Predictions of a model fitted to DFT for real and hypothetical materials:

When ordered Cd0.75Mg0.25S in P-43m is calculated with ML-HSE06, the estimated energy gap is 2.67 eV.
When Ca2Li3PN4 in C2/m is calculated with ML-HSEsol, the estimated energy gap is 3.42 eV.
When the (100) surface of Sr2IInO6 in Fm-3m is calculated with ML-r2SCAN, the surface energy σ is 0.85 J m⁻².
When double-layer ThNI is calculated with ML-r2SCAN+rVV10 (remark: this method failed a lab check), the work of separation is 0.277 J m⁻².